formula; space group; case; method; remark; result
body-centered tetragonal In; -; dilute Al impurity; ML-r²SCAN; -; heat of solution ΔH_sol from the pure element 0.6 eV
R-3c InF3(01-12) on R-3m Bi2Se3(0001); -; -; ML-r²SCAN+rVV10; this method failed a lab check; ideal work of separation (W_sep) 0.2 J/m^2
BiTeO2Br; P41; -; ML-r²SCAN+rVV10; -; modulus of rigidity 20 GPa
FeNi5Ge3; Pnma; -; ML-r²SCAN; -; modulus of rigidity 52 GPa